crystal & symmetry & system & method & lattice contribution to the thermal conductivity at 300 K (directional average, single isotope per element, r2SCAN + BTE) [W/m-K] \\
\hline
DyInPo3 & #62 & - & ML-DFT-r2SCAN & 0.64 \\
Sr3InN3 & #62 & temperature: 300 & ML-DFT-r2SCAN & 2.77 \\
Na2LaAg(BO3)2 & #14 & temperature: 300 & ML-DFT-r2SCAN & 1.01 \\
MgSb4Se7 & #164 & - & ML-r2SCAN+rVV10 & 1.41 \\